Neural-network predictions for known or invented materials (not first-principles results):

ML-r²SCAN with HSE06's shift gives glassy NbGeSiOx (Nb:Ge:Si = 45:40:15) (remark: a learned potential made the glass; this method failed a lab check) an estimated Tauc gap of 4.63 eV.

ML-r²SCAN with HSE06's shift predicts that glassy Hf-La-Nb-O-N (cation ratio Hf:La:Nb = 52:40:8, N/(N+O) = 0.46) (remark: a learned potential made the glass; this method failed a lab check) has an estimated Tauc gap of 3.17 eV.

ML-r²SCAN with HSE06's shift predicts that amorphous Ti79Si21 oxide (remark: a learned potential made the glass; this method failed a lab check) has an estimated Tauc gap of 4.16 eV.

ML-r²SCAN with HSE06's shift gives glassy Sn–Se–S (11 at.% Sn, 76 at.% Se and 13 at.% S) (remark: a learned potential made the glass; this method failed a lab check) an estimated Tauc gap of 1.41 eV.

ML-r²SCAN with HSE06's shift gives glassy Al-Si-B-O-N (cation ratio Al:Si:B = 60:33:7, N/(N+O) = 0.42) (remark: a learned potential made the glass; this method failed a lab check) an estimated Tauc gap of 4.99 eV.

ML-r²SCAN with HSE06's shift predicts that glassy Ge–As–Te–S (38 at.% Ge, 6 at.% As, 52 at.% Te and 4 at.% S) (remark: a learned potential made the glass; this method failed a lab check) has an estimated Tauc gap of 0.47 eV.

ML-r²SCAN with HSE06's shift predicts that glassy AlHfOx (Al:Hf = 91:9) (remark: a learned potential made the glass; this method failed a lab check) has an estimated Tauc gap of 5.90 eV.

ML-r²SCAN with HSE06's shift gives glassy Si-Al-O-N (cation ratio Si:Al = 66:34, N/(N+O) = 0.12) (remark: a learned potential made the glass; this method failed a lab check) an estimated Tauc gap of 6.06 eV.

ML-r²SCAN with HSE06's shift predicts that glassy Zr-B-O-N (cation ratio Zr:B = 57:43, N/(N+O) = 0.26) (remark: a learned potential made the glass; this method failed a lab check) has an estimated Tauc gap of 3.84 eV.

ML-r²SCAN with HSE06's shift predicts that amorphous Pb48Al26Zr26 oxynitride with 12% N (remark: a learned potential made the glass; this method failed a lab check) has an estimated Tauc gap of 3.10 eV.

ML-r²SCAN with HSE06's shift predicts that amorphous Hf38Ti27Al21Si14 oxide (remark: a learned potential made the glass; this method failed a lab check) has an estimated Tauc gap of 4.37 eV.

ML-r²SCAN with HSE06's shift predicts that glassy Si–Te (69 at.% Si and 31 at.% Te) (remark: a learned potential made the glass; this method failed a lab check) has an estimated Tauc gap of 1.02 eV.